# Surrogate-model predictions (not calculations)

ML-r2SCAN+rVV10 predicts that the (011) facet of K3NbTe4 (space group Pnma, #62) has a VBM depth below vacuum of 4.4 eV.
ML-r2SCAN+rVV10 with HSE06 band edges predicts that tetragonal RbAlF4(111) on a cubic PbS(111) substrate has a valence band offset E_v(film) − E_v(substrate) of -6.2 eV.
ML-HSE06 + SOC gives InP/In0.125Al0.625Ga0.25As0.5Sb0.5 on InP(001) (remark: this method failed a lab check) a conduction band offset E_c(second layer) − E_c(first layer) of 0.7 eV.
ML-r2SCAN predicts that Hf3Zr3MnTe2 (space group P4/mmm, #123) has a compression modulus of 102 GPa.
ML-r2SCAN predicts that CrSn5 (space group Cmmm, #65) has an estimated band gap of 0.0 eV.
ML-r2SCAN with HSE06 band edges predicts that a Te self-interstitial in KLaTe4 (space group P4/nbm, #125) (Δμ at the growth limit of lowest defect ΔH_f) (remark: further charges may be stable) has a formation energy for E_F in the middle of the band gap of 1.4 eV.
ML-HSE06 gives BaCu(AsO4)F (space group P212121) an ion-clamped dielectric constant of 3.1.
ML-r2SCAN gives a dilute Mn impurity in Cu a solution enthalpy referenced to the pure solute element of 0.2 eV.
ML-r2SCAN predicts that the (10-1) facet of Re2CN3 (space group P2_1, #4) has a work function of 5.2 eV.
ML-r2SCAN+rVV10 gives a Cu3Au(111) coating on TaSi2(11−21) (C40 type) (remark: this method failed a lab check) a work of separation W_sep of 3.0 J/m².
ML-r2SCAN+rVV10 predicts that Cu3Au(111) on BaWO4(001) (scheelite structure) (remark: this method failed a lab check) has a work of separation W_sep of 0.5 J/m².
ML-r2SCAN+rVV10 with HSE06 band edges gives a N-on-Se substitution in Ga2SbSe4 (space group P4/nnc, #126) (Δμ at the growth limit of lowest defect ΔH_f) (remark: further charges may be stable) a formation energy for E_F in the middle of the band gap of 1.9 eV.
ML-BEEF-vdW, on RPBE's structures predicts that the (001) facet of Ca3Pd3Pt (space group Cmcm, #63) has a ΔE_CO* (BEEF-vdW) of -1.6 eV.
ML-r2SCAN+rVV10 with HSE06 band edges gives O on P's site in CdSbP (space group C2) (remark: further charges may be stable) an E(+1/0) - E_VBM of 0.7 eV.
ML-r2SCAN+rVV10 predicts that amorphous B57Y26Fe17 oxide (remark: a learned potential made the glass) has a Young's modulus of elasticity of 75 GPa.
ML-r2SCAN+rVV10 gives amorphous Si26In16As11Te47 (remark: a learned potential made the glass) a formation energy of 0.0 eV per atom.
an ML model of a learned potential gives melt-quenched amorphous 75SiO2·23.1Al2O3·1.9La2O3 a ρ_mass of 2.5 g/cm3.
ML-r2SCAN gives a neutral Cr monovacancy in CrCuBe4 (space group F-43m, #216) (Cr-rich conditions) a ΔE_f of 2.1 eV.
ML-r2SCAN+rVV10 gives BiBr (space group C2/m, #12) (remark: without LO-TO splitting) a maximum zone-center phonon frequency (no LO-TO splitting) of 150 cm^-1.
ML-r2SCAN gives SrPd2Sn (space group Pnma, #62) a G of 25 GPa.
ML-r2SCAN+rVV10 predicts that TlAlW2O8 (space group P-3m1) (remark: without LO-TO splitting) has a maximum zone-center phonon frequency (no LO-TO splitting) of 1040 cm^-1.
ML-r2SCAN+U gives TeMn3(BO3)4 (space group C2, #5) an effective mass of electrons of 2.2 m_0.
ML-r2SCAN gives the (0001) facet of GdNb2Si2 (space group P-3m1, #164) a γ_surf of 1.9 J/m².
ML-r2SCAN gives KMg4B3N6 (space group Im-3m, #229) a r2SCAN-BTE orientationally averaged lattice thermal conductivity at room temperature in the isotopically pure limit of 8 W/mK.